Surrogate-model predictions for materials that may not exist (not simulated directly)

compound	space group	theory	maximum spin moment within an atomic sphere [Bohr magnetons]
MgFe<sub>3</sub>Si<sub>2</sub>O<sub>8</sub>(OH)	P2<sub>1</sub>/c	ML-r2SCAN+U	3.93
Y2MnPd3Si4	P-4m2	ML-r²SCAN	3.47
Ga8NiCr2	C2/m	ML-r²SCAN	2.83
BaSrRuWO6	F-43m	ML-r2SCAN+U	0.79
TaV<sub>2</sub>O<sub>6</sub>	C2/m	ML-r2SCAN+U	1.39
Sr<sub>2</sub>Cr<sub>2</sub>OSe<sub>2</sub>F<sub>2</sub>	I4/mmm	ML-r²SCAN	3.09
Sr<sub>5</sub>Li<sub>7</sub>Cr<sub>6</sub>BiSe<sub>16</sub>	P1	ML-r²SCAN	3.43
Sc<sub>2</sub>MnAu<sub>3</sub>	P6<sub>3</sub>/mmc	ML-r²SCAN	4.08
LiMnPd3Ru4Rh5	F-43m	ML-r²SCAN	3.80
MnCdZn<sub>3</sub>	Cmcm	ML-r²SCAN	3.83
NbV4Ru5	P4/mmm	ML-r²SCAN	0.68
Mn4Al2Cu	R-3m	ML-r²SCAN	3.55
V<sub>3</sub>Mo<sub>6</sub>Ir<sub>2</sub>	C2/m	ML-r²SCAN	0.55
Cr<sub>5</sub>PtIr<sub>6</sub>	Immm	ML-r²SCAN	2.66
Ba<sub>3</sub>Ag<sub>2</sub>Fe<sub>2</sub>O<sub>5</sub>S<sub>2</sub>	P-4m2	ML-r²SCAN	3.63
KZrVF7	P21/c	ML-r2SCAN+U+rVV10	2.23
BaMnGa<sub>3</sub>NiRh	P-6m2	ML-r²SCAN	3.70
MnPtSn	Pnma	ML-r²SCAN	4.03
CoCrGe<sub>2</sub>O<sub>6</sub>	C2/c	ML-r2SCAN+U	2.62
C<sub>6</sub>F<sub>3</sub>FeBr<sub>2</sub>O<sub>5</sub>	C2/c	ML-r2SCAN+rVV10	3.78
La<sub>6</sub>MnIn<sub>2</sub>	P-62m	ML-r²SCAN	3.99
Nb<sub>2</sub>FeNi<sub>9</sub>	P4/mmm	ML-r²SCAN	3.32
AgCuNiF6	P-31c	ML-r2SCAN+U	1.63
MnCoTe2	Pmn21	ML-r²SCAN	3.96